Q: What does ML-r2SCAN+rVV10 give for a (110) slab of MgRuCoSn in F-43m?
A: The vacuum work function is 4.37 eV.

Task: estimate the ML-HSE06+SOC result for the CdSe0.9375S0.0625/AlSb interface on GaSb(110) (remark: this method failed a lab check).
Answer: conduction band step from CdS0.0625Se0.9375 to AlSb 1.30 eV

Task: estimate the ML-r2SCAN+rVV10 with HSE06 band edges result for Cr(110) in contact with zinc blende-type SiC(110).
Answer: barrier height Φ_Bn 0.51 eV

Q: What does ML-r2SCAN give for the (0001) surface of AcBiSnO6 in P-31c?
A: The IP is 5.16 eV.

Task: estimate the ML-r2SCAN result for YZnAl in P-6m2.
Answer: ΔE_f -0.51 eV atom⁻¹

Task: estimate the ML-r2SCAN result for Rb2NaPO4 in C2/c (remark: without LO-TO splitting).
Answer: highest Γ-point phonon frequency 1046 cm⁻¹

Task: estimate the ML-r2SCAN result for BaHg2As2 in I4_1/amd.
Answer: ion-clamped dielectric constant 10.2

Q: What does ML-r2SCAN give for SrSc2Re4Sb in Fd-3m?
A: The shear modulus is 59 GPa.

Q: What does ML-r2SCAN give for a-Ni0.48Zn0.35B0.17 (remark: a learned potential made the glass)?
A: The ρ is 8.05 g/cm^3.

Task: estimate the ML-r2SCAN+rVV10 result for Cs3KPo2O6 in P63/mmc.
Answer: predicted VBM–CBM gap 3.35 eV

Task: estimate the ML-r2SCAN+rVV10 result for Y2Mn2Te5 in P-4m2.
Answer: hole mass 0.73 mₑ

Task: estimate the ML model of the study of a defect (r2SCAN, against HSE06's band edges) result for interstitial H in Cu3POSe3 in Cm (remark: further charges may be stable).
Answer: defect formation energy for a midgap Fermi level, minimized over the allowed atomic chemical potentials 1.40 eV